Estimates for ideal, clean interfaces

We ran ML-estimated r2SCAN+rVV10 on the YRh2 (111)/NbB2 (0001) interface and found that its work of separation (WoS) is 4.88 J/m^2. When R-3m Ca2PI(0001) on P4mm PbTiO3(100) is calculated with ML-estimated r2SCAN+rVV10, the work of separation (WoS) is 0.29 J/m^2. We ran ML-estimated r2SCAN+rVV10 on the TaSi2 (0001)/KO (111) interface (remark: this method failed a lab check: work of separation) and found that its work of separation (WoS) is 2.27 J/m^2. When Fm-3m SnF3(100) on Pa-3 PtAs2(100) is calculated with ML-estimated r2SCAN+rVV10, the work of separation (WoS) is 0.5 J/m^2. We ran ML-estimated r2SCAN+rVV10 on B-terminated aluminium diboride-type AlB2 (0001) with a Sb (0001) overlayer (remark: this method has passed no lab check, and failed one on pairs that react) and found that its interfacial cleavage energy is 0.51 J/m^2. When P-6m2 ZrTe(11-20) on R3c LiTaO3(11-20) is calculated with ML-estimated r2SCAN+rVV10 (remark: this method failed a lab check: work of separation), the work of separation (WoS) is 1.32 J/m^2. We ran ML-estimated r2SCAN+rVV10 on Fm-3m Ag(100) on Immm Sr2PdO3(001) (remark: this method failed a lab check: work of separation) and found that its work of separation (WoS) is 0.74 J/m^2. When the Cu2CdGeSe4 (001)/NiO (100) interface is calculated with ML-estimated r2SCAN+rVV10, the work of separation (WoS) is 0.83 J/m^2.